# Predictions of a model fitted to DFT for possibly hypothetical materials (not simulated directly)

Calculations on monolayer WSe2 on NiSi2(111) with ML-r²SCAN+rVV10 with HSE06 band edges (remark: this method failed a lab check) yield a ΦBn of 0.9 eV.
With ML-r²SCAN, we obtain for an Yb₃Ge₅/AlSb (001) Schottky junction an interfacial energy of 0.3 J/m².
Calculations on Ti₃HfCa₄C₄O₂₀ (120) (P1̄) with ML-r²SCAN yield a valence band maximum below the vacuum level of 6.7 eV.
Calculations on the TiC (100)/ML ZrS₃ contact with ML-r²SCAN+rVV10 with HSE06 band edges (remark: this method failed a lab check) yield a ΦBn of 0.1 eV.